Formula	Space group	Case	Method	Remark	Result
Y3AlS6	R-3	-	ML-DFT (PBEsol)	-	G-modulus 27.4 GPa
BaMg$_{2}$(PO$_{4}$)$_{2}$	R$\bar{3}$	-	ML-r2SCAN meta-GGA	-	hole effective mass m$_{h}$* 4.0 m_0
CaV4O9	P4/n	-	ML-PBEsol+U	-	static dielectric constant 8.2
MgRhSi	Pnma	Rh and Mg on each other's sites, charge: 0	ML-r2SCAN meta-GGA	-	energy required to interchange two atoms on nearby lattice sites 2.10 eV
Hf$_{2}$Ga$_{12}$Cu$_{3}$NiRh$_{4}$	I4/mcm	-	ML-r2SCAN meta-GGA	-	K$_{0}$ 146 GPa
La$_{2}$ZnIn$_{3}$Au$_{6}$	P$\bar{6}$2m	-	ML-r2SCAN meta-GGA	-	unscreened plasma frequency 4.05 eV
NaSCN (sodium thiocyanate)	Pnma	interstitial H (H$_{\mathrm{i}}$)	ML-HSE06 hybrid DFT	further charges may be stable	(0/-) thermodynamic transition level above the valence band edge 2.60 eV
Sr2Yb(BO3)2Cl	P21/m	-	ML-HSE06 hybrid DFT	-	estimated bandgap energy 4.50 eV
Mg$_{2}$HfO$_{4}$	P4$_{1}$22	-	ML-DFT (PBEsol)	-	G-modulus 67 GPa
V$_{6}$Cr$_{5}$Si	Immm	(011) surface plane	ML-RPBE	-	adsorption energy of atomic nitrogen at the GGA-RPBE level -2.22 eV
Y$_{4}$C$_{7}$	P2$_{1}$/c	In dopant on a C site (In$_{\mathrm{C}}$), in the growth limit that most favours this defect	ML-r2SCAN with HSE06 band edges	further charges may be stable	formation energy (E$_{F}$ = E$_{g}$/2) 3.23 eV
amorphous Hf59La29Mg12 oxynitride with 17% N	-	-	ML-r2SCAN+rVV10	a learned potential made the glass	modulus of elasticity in tension 119 GPa
Hf$_{4}$Ti$_{2}$Ge$_{3}$O$_{18}$	Pbca	-	ML-r2SCAN and r2SCAN+rVV10	-	static dielectric constant 19.8
Y$_{2}$MgO$_{4}$	Fd$\bar{3}$m	O-site vacancy (V$_{\mathrm{O}}$)	ML-r2SCAN+rVV10 with HSE06 band edges	further charges may be stable	(+/0) thermodynamic transition level above the valence band edge 4.16 eV
Cu$_{3}$AlAs$_{2}$	P3m1	(11$\bar{2}$0) surface plane	ML-r2SCAN+rVV10	-	E$_{vac}$ − E$_{F}$ 4.77 eV
rhombohedral RbSmO$_{2}$(0001) on top of cubic Cu$_{3}$TaSe$_{4}$(110)	-	-	ML-r2SCAN+rVV10 with HSE06 band edges	4f levels left out	VBO (RbSmO$_{2}$ − Cu$_{3}$TaSe$_{4}$) 0.62 eV